Estimates for ideal, clean interfaces

{"compound": "P-6m2 WN(0001) on I4/mcm CoSn2(100)", "method": "ML-predicted r2SCAN+rVV10", "work of separation W_sep [J m⁻²]": 2.8}
{"compound": "Sr2Nb5O9(001)/Ca4As2O(001)", "method": "ML-predicted r2SCAN+rVV10", "remark": "this method failed a lab check: work of separation", "work of separation W_sep [J m⁻²]": 0.94}